These calculated values have been blurred a little, so none is exact

Q: What does approximate hybrid DFT (HSE06) give for a nearest-neighbor N_O–N_O pair in o-HfO2 (Pca21, #29)?
A: The binding energy (positive if they attract) (Fermi level at mid-gap) is -0.33 eV.

Task: estimate the approximate hybrid DFT (HSE06) result for a nearest-neighbor Vac_Al–Vac_O pair in alpha-Al2O3 (remark: v_Al can rearrange into a lower defect).
Answer: binding energy (positive if they attract) (between neutral defects) 7.65 eV

Q: What does approximate hybrid DFT (HSE06) give for a nearest-neighbor Hf_Ge–Vac_Ge pair in quartz-type GeO2 (remark: v_Ge can rearrange into a lower defect)?
A: The binding energy (positive if they attract) (Hf_Ge(0) + v_Ge(-1) → Hf_Ge–v_Ge(-1)) is 2.52 eV.

Task: estimate the approximate hybrid DFT (HSE06) result for As_B in zinc-blende BAs.
Answer: transition level above valence band (+1/0) 1.09 eV

Q: What does approximate hybrid DFT (HSE06) give for a nearest-neighbor Li_Al–Y_Al pair in wurtzite AlN?
A: The binding energy (positive if they attract) (Li_Al(-2) + Y_Al(0) → Li_Al–Y_Al(-2)) is 0.09 eV.

Task: estimate the approximate hybrid DFT (HSE06) result for a nearest-neighbor Zn_Ga–Vac_As pair in ZB GaAs (remark: v_As can rearrange into a lower defect).
Answer: binding energy (positive if they attract) (Zn_Ga(-1) + v_As(+1) → Zn_Ga–v_As(0)) 0.36 eV

Task: estimate the approximate hybrid DFT (HSE06) result for Cr migration by the interstitial mechanism in BN (F-43m) (zinc-blende, charge +2, unpaired electrons: 2).
Answer: migration barrier (in all three dimensions) 2.38 eV

Q: What does approximate DFT (r2SCAN) give for Cl_i migration in zinc-blende ZnS (F-43m, #216) (1- charge state)?
A: The migration barrier (in all three dimensions) is 0.75 eV.

Q: What does approximate hybrid DFT (HSE06) give for Al on Ga's site next to C on O's site in β-Ga2O3 (C2/m) (remark: Al_Ga–C_O(+4) has rearranged away from the named sites)?
A: The binding energy (positive if they attract) (Fermi level at mid-gap) is -0.22 eV.

Task: estimate the approximate hybrid DFT (HSE06) result for a nearest-neighbor Ti_Hf–H_i pair in monoclinic ordered Hf0.5Zr0.5O2 (Pc, #7) (ordered alloy phase).
Answer: binding energy (positive if they attract) (between neutral defects) 2.46 eV

Task: estimate the approximate hybrid DFT (HSE06) result for Sn on Ge's site next to interstitial H in diamond-cubic Ge (Fd-3m).
Answer: transition level above valence band (+1/-1) 0.05 eV

Task: estimate the approximate hybrid DFT (HSE06) result for a nearest-neighbor Al_La–Sr_La pair in hexagonal La2O3 (P-3m1, #164).
Answer: binding energy (positive if they attract) (Fermi level at the conduction band's bottom) -0.52 eV

Q: What does approximate hybrid DFT (HSE06) give for Sc on Si's site next to Sc on Si's site in 4H-SiC (P63mc)?
A: The binding energy (positive if they attract) (between neutral defects) is -0.17 eV.

Task: estimate the approximate hybrid DFT (HSE06) result for Al on Zr's site next to C on O's site in monoclinic ZrO2 (P21/c).
Answer: transition level below conduction band (+2/+1) 1.86 eV

Q: What does approximate hybrid DFT (HSE06) give for Ni_i migration in diamond-cubic Si (Fd-3m, #227) (neutral charge state)?
A: The migration barrier (in all three dimensions) is 0.21 eV.

Task: estimate the approximate hybrid DFT (HSE06) result for a nearest-neighbor C_O–Ga_Si pair in low quartz (SiO2) (remark: C_O–Ga_Si(+1) has rearranged away from the named sites; C_O–Ga_Si can rearrange into a lower defect).
Answer: binding energy (positive if they attract) (Fermi level at mid-gap) 0.69 eV

Task: estimate the approximate DFT (r2SCAN) result for Vac_Ag-mediated Ta_Ag diffusion in fcc Ag (Fm-3m, #225) (remark: The lowest form has the vacancy as far from the guest as the definition allows, so they may repel, and be kept together only by the definition).
Answer: migration barrier (in all three dimensions) 1.04 eV

Task: estimate the approximate hybrid DFT (HSE06) result for a nearest-neighbor Sn_In–Vac_In pair in zinc-blende InP (remark: Sn_In–v_In(0) can rearrange into a lower defect; Sn_In–v_In can rearrange into a lower defect; v_In can rearrange into a lower defect).
Answer: binding energy (positive if they attract) (Sn_In(+1) + v_In(-1) → Sn_In–v_In(0)) 0.65 eV